Machine-learning estimates, not calculations

With ML-r2SCAN+rVV10, we obtain for a Mo3Si(100)/β-Co(100) junction a work of interfacial separation of 4.8 J/m^2.